Machine-learned estimates follow: all values approximate what the named method would give, and none is a calculation or measurement. Some random noise has been added.

Turning to W(110) bonded to Pd$_{2}$Si(10$\bar{1}$1) (Fe2P structure) with 8.2e14 O atoms per square centimetre in between (remark: this method has passed no lab check, and failed one on pairs that react), the surrogate r2SCAN+rVV10 film-substrate work of separation (including relaxation, with the impurity remaining on the surface where it is more stable) amounts to 1.7 J/m².
Going by surrogate HSE06 hybrid DFT, the E<sub>bind</sub> (positive = bound) for neutral pair from neutral constituents for the silver-nickel pair (Ag<sub>i</sub>–Ni<sub>i</sub>) in silicon (Si) should be 0.5 eV.
Estimated interfacial segregation energy (energy at the preferred interface site, taking the semiconductor interior as zero) for a single Mo interstitial at the interface that Si(111) forms with VIr (remark: an idealized interface) (surrogate r2SCAN meta-GGA): -1.85 eV.
When Na on Ti's site next to interstitial Mn in tetragonal SrTiO3 (I4/mcm) is treated with surrogate HSE06 hybrid DFT, the binding energy of the complex (energy released on pairing) for neutral pair from neutral constituents is 5.07 eV.
The surrogate HSE06 hybrid DFT number for the binding energy of the complex for neutral pair from neutral constituents (isolated defects minus complex) of C on N's site next to interstitial Nb in wurtzite AlN (P63mc) is 5.13 eV.
The surrogate HSE06 hybrid DFT pair binding energy (neutral defects, isolated defects minus complex) for a complex of an Ag interstitial and a Cu interstitial (Agᵢ–Cuᵢ) in zinc-blende GaP is 0.4 eV.
With surrogate HSE06 hybrid DFT, the pairing energy (neutral defects, positive means attraction) for S at an interstitial site adjacent to Pt at an interstitial site in zinc-blende Si0.5Ge0.5 (F-43m, chemically ordered alloy) is 1.0 eV.
Density functional theory with surrogate r2SCAN+rVV10 puts the relaxed separation work for the Cu(111)/TeO$_{2}$(101) (paratellurite structure) interface with 0.56 ML of S (remark: this method failed a lab check: a work of adhesion's change between two substrates) at 0.3 J/m².
For TiN(001) in contact with OsO$_{2}$(110) (rutile structure) across an interface containing N at 5.0 atoms per nm² (remark: not checked against measurements), the surrogate r2SCAN meta-GGA relaxed work of separation (impurity left on the energetically preferred surface) is 1.89 J/m².
